- Hg₃AsS₄Br [P6₃mc]: ML-r²SCAN electron mass (in the ab plane) 0.28 m_e
- BaGa3Al9O19 [P63mc]: ML-r2SCAN+U electron mass (in the ab plane) 0.4 m_e
- Rb₂SnI₂Cl₂ [I4/mmm]: ML-r2SCAN+rVV10 electron mass (in the ab plane) 0.22 m_e
- Ca₂SbH [P4/nmm]: ML-r2SCAN+rVV10 electron mass (in the ab plane) 0.4 m_e
- Bi₂B₃Cl₁₅ [P6₃/m]: ML-r2SCAN+rVV10 electron mass (in the ab plane) 4 m_e
- Na6TeO6 [R-3]: ML-r²SCAN electron mass (in the ab plane) 0.5 m_e
- AgTlRuF₆ [P312]: ML-r²SCAN electron mass (in the ab plane) 33 m_e
- KBaScCl₆ [P3̄1c]: ML-r2SCAN+rVV10 electron mass (in the ab plane) 27 m_e
- NpOCl [R-3m]: ML-r2SCAN+rVV10 electron mass (in the ab plane) 1.9 m_e
- cesium hexafluorotitanate(IV) [P6̄2c]: ML-r²SCAN electron mass (in the ab plane) 46 m_e
- Rb₂GaCl₅ [P4/mmm]: ML-r²SCAN electron mass (in the ab plane) 0.6 m_e
- ordered Cs₁.₅K₀.₅CdCl₄ [P3̄m1]: ML-r2SCAN+rVV10 electron mass (in the ab plane) 0.5 m_e
- Y4Ge3Se12 [R3c]: ML-r²SCAN electron mass (in the ab plane) 2.4 m_e
- Na₂TcI₆ [R3̄]: ML-r2SCAN+rVV10 electron mass (in the ab plane) 3 m_e
- CsMg₄Sb₂N [P4/mmm]: ML-r2SCAN+rVV10 electron mass (in the ab plane) 0.25 m_e
- KCaBe₃F₉ [P6̄c2]: ML-r²SCAN electron mass (in the ab plane) 0.7 m_e
- Li₃Pu₂Mn₃F₁₄ [R3̄]: ML-r2SCAN+U electron mass (in the ab plane) 25 m_e
- YCu₂TlO₄ [P3̄m1]: ML-r²SCAN electron mass (in the ab plane) 0.6 m_e
- Li₃CoMn₂Cl₉ [P4̄2₁m]: ML-r2SCAN+U+rVV10 electron mass (in the ab plane) 18 m_e
- Cs2K15Ba3Na3Bi10 [R32]: ML-r2SCAN+rVV10 electron mass (in the ab plane) 0.3 m_e
- Tl₃Fe₂Cl₉ [P3̄m1]: ML-r2SCAN+U+rVV10 electron mass (in the ab plane) 4 m_e
- CsK₂Zn₃As₂ [R3̄m]: ML-r2SCAN+rVV10 electron mass (in the ab plane) 0.3 m_e
- Br2O5 [P63/mmc]: ML-r2SCAN+rVV10 electron mass (in the ab plane) 1.2 m_e
- TlLiSbBr6 [P312]: ML-r2SCAN+rVV10 electron mass (in the ab plane) 1.5 m_e